Surrogate-model predictions

1. CuPd(110) on TiO2(100) (rutile structure): surrogate r2SCAN+rVV10 (remark: this method failed a lab check: a work of adhesion's change between two substrates) work of separation 0.77 J/m²
2. P6222 NbGe2(0001) on R-3m Bi3Se4(0001): surrogate r2SCAN+rVV10 work of separation 1.33 J/m²
3. hexagonal rhenium(0001) on tetragonal manganese aluminum (001): surrogate r2SCAN+rVV10 work of separation 4.6 J/m²
4. P63/mmc ScTe(10-10) on P-3m1 Ge2As2Te5(0001): surrogate r2SCAN+rVV10 (remark: this method failed a lab check: work of separation) work of separation 0.36 J/m²
5. hexagonal titanium(0001) on cubic ruthenium aluminide (110): surrogate r2SCAN+rVV10 work of separation 5.09 J/m²
6. body-centered tetragonal indium(101) on tetragonal Ta<sub>2</sub>Se(001): surrogate r2SCAN+rVV10 work of separation 0.55 J/m²
7. Fm-3m HfO2(110) on P42/mnm MgH2(110): surrogate r2SCAN+rVV10 work of separation 1.24 J/m²
8. cubic YPt<sub>3</sub>(111) on body-centered tetragonal indium(101): surrogate r2SCAN+rVV10 work of separation 2.47 J/m²
9. cubic potassium bromide (110) on fluorite calcium fluoride (110): surrogate r2SCAN+rVV10 work of separation 0.46 J/m²
10. hexagonal rhenium(0001) on tetragonal AlInAs<sub>2</sub>(100) [zincblende (110)]: surrogate r2SCAN+rVV10 (remark: this method failed a lab check: work of separation) work of separation 2.49 J/m²
11. monoclinic lanthanum tantalate (001) on cubic silver chloride (110): surrogate r2SCAN+rVV10 work of separation 1.04 J/m²
12. cubic titanium carbide (100) on orthorhombic silver metasilicate (001): surrogate r2SCAN+rVV10 (remark: this method failed a lab check: work of separation) work of separation 1.25 J/m²
13. Fm-3m Rh2P(111) on Pm-3n V3Si(100): surrogate r2SCAN+rVV10 work of separation 4.02 J/m²
14. β-BeO<sub>2</sub>H<sub>2</sub>(001) on chalcopyrite-type CuPN<sub>2</sub>(101): surrogate r2SCAN+rVV10 work of separation 1.06 J/m²
15. cubic vanadium nitride (100) on TiSi2-type RuAl<sub>2</sub>(111): surrogate r2SCAN+rVV10 (remark: this method failed a lab check: work of separation) work of separation 2.1 J/m²
16. fcc aluminum(110) on cubic iridium(100): surrogate r2SCAN+rVV10 work of separation 6 J/m²
17. Pm-3m RuAl(111) on C2/c Ta2O5(100): surrogate r2SCAN+rVV10 (remark: this method failed a lab check: work of separation) work of separation 1.89 J/m²
18. Fm-3m Pt(110) on Cmmm Ta5B6(010): surrogate r2SCAN+rVV10 work of separation 5.4 J/m²
19. P6322 Ni3N(11-21) on Im-3m Mo(100): surrogate r2SCAN+rVV10 work of separation 4.63 J/m²
20. cubic ZrIr<sub>3</sub>(100) on monoclinic hafnium tritelluride (001): surrogate r2SCAN+rVV10 work of separation 2.32 J/m²
21. hexagonal dysprosium(10-10) on cubic lanthanum monosulfide (100): surrogate r2SCAN+rVV10 work of separation 1.28 J/m²
22. monoclinic Ni<sub>3</sub>Sn<sub>4</sub>(001) on rhombohedral nickel subsulfide (10-11): surrogate r2SCAN+rVV10 work of separation 1.51 J/m²
23. CsCl-type TbZn(100) on rutile ruthenium dioxide (110): surrogate r2SCAN+rVV10 work of separation 5.62 J/m²
24. Pm-3m LuMg(100) on P63/mmc Pt2B(0001): surrogate r2SCAN+rVV10 work of separation 4.37 J/m²
25. tetragonal ditantalum silicide (112) on γ′-Cu<sub>3</sub>Al(100): surrogate r2SCAN+rVV10 work of separation 3.48 J/m²
26. cubic potassium magnesium fluoride (110) on tetragonal zinc tin arsenide (110): surrogate r2SCAN+rVV10 work of separation 0.72 J/m²
27. hexagonal ruthenium(10-11) on bcc radium(110): surrogate r2SCAN+rVV10 work of separation 2.22 J/m²
28. Pbcn W2C(010) on C2/c ZnSiO3(110): surrogate r2SCAN+rVV10 (remark: this method failed a lab check: work of separation) work of separation 2.19 J/m²
29. Ru(0001) on ZnF2(110) (rutile structure): surrogate r2SCAN+rVV10 (remark: this method failed a lab check: a work of adhesion's change between two substrates) work of separation 0.93 J/m²
30. R-3c Ti2O3(01-12) on I4/mmm TiAl3(112): surrogate r2SCAN+rVV10 work of separation 2.22 J/m²
31. I4/mmm Gd2BiO2(103) on Cmcm V2B3(010): surrogate r2SCAN+rVV10 work of separation 2.4 J/m²
32. hexagonal yttrium diboride (10-11) on rhombohedral barium hexafluorotitanate (11-20): surrogate r2SCAN+rVV10 (remark: this method failed a lab check: work of separation) work of separation 0.97 J/m²